Estimates for ideal, clean interfaces

Formula	Theory	Remark	Result
tetragonal Mn$_{2}$Au(001) covered by cubic PdCu$_{3}$(110)	ML-estimated r2SCAN+rVV10	-	work of separation per unit area 3.09 J/m^2
cubic Cs$_{2}$TeCl$_{6}$(111) covered by hexagonal Ru$_{7}$B$_{3}$(0001)	ML-estimated r2SCAN+rVV10	this method failed a lab check: work of separation	work of separation per unit area 1.24 J/m^2
fcc Pd(111) covered by cubic CoSi(110)	ML-estimated r2SCAN+rVV10	-	work of separation per unit area 4.08 J/m^2
B2 TiRe(110) covered by tetragonal Ta$_{5}$Si$_{3}$(101)	ML-estimated r2SCAN+rVV10	-	work of separation per unit area 4.78 J/m^2
P3121 IrGe4(10-11) on P63/mmc Cr2AlC(0001)	ML-estimated r2SCAN+rVV10	-	work of separation per unit area 3.76 J/m^2
MoSi2-type OsAl$_{2}$(101) covered by cubic ZrC(100)	ML-estimated r2SCAN+rVV10	this method failed a lab check: work of separation	work of separation per unit area 2.52 J/m^2
Ti(0001)/Si-terminated Mo$_{3}$Si(110)	ML-estimated r2SCAN+rVV10	this method has passed no lab check, and failed one on pairs that react	interface separation energy 4.66 J/m^2
Pm-3m TiIr3(100) on I-42d CuAlS2(110)	ML-estimated r2SCAN+rVV10	this method failed a lab check: work of separation	work of separation per unit area 2.33 J/m^2
Cu(001)/Y$_{2}$Si$_{2}$O$_{7}$(111)	ML-estimated r2SCAN+rVV10	this method failed a lab check: a work of adhesion's change between two substrates	interface separation energy 0.92 J/m^2
4H-CdBr$_{2}$(0001) [4H polytype] covered by zircon-type CaCrO$_{4}$(101)	ML-estimated r2SCAN+rVV10	-	work of separation per unit area 0.28 J/m^2
cubic ZrOS(110) covered by orthorhombic LaScO$_{3}$(001)	ML-estimated r2SCAN+rVV10	-	work of separation per unit area 1.91 J/m^2
rhombohedral BiI$_{3}$(01-12) covered by orthorhombic LaRh(010)	ML-estimated r2SCAN+rVV10	this method failed a lab check: work of separation	work of separation per unit area 1.5 J/m^2
cubic BaO(100) covered by orthorhombic perovskite NaMgF$_{3}$(010)	ML-estimated r2SCAN+rVV10	-	work of separation per unit area 1.8 J/m^2
hexagonal Ti$_{2}$AlC(0001) covered by AlB2-type YbSi$_{2}$(10-11)	ML-estimated r2SCAN+rVV10	-	work of separation per unit area 3.55 J/m^2
trigonal HfS$_{2}$(0001) covered by monoclinic Ni$_{3}$Sn$_{4}$(20-1)	ML-estimated r2SCAN+rVV10	this method failed a lab check: work of separation	work of separation per unit area 0.54 J/m^2
P63/mmc AuSn(10-10) on Pm-3m PbTiO3(100)	ML-estimated r2SCAN+rVV10	this method failed a lab check: work of separation	work of separation per unit area 0.66 J/m^2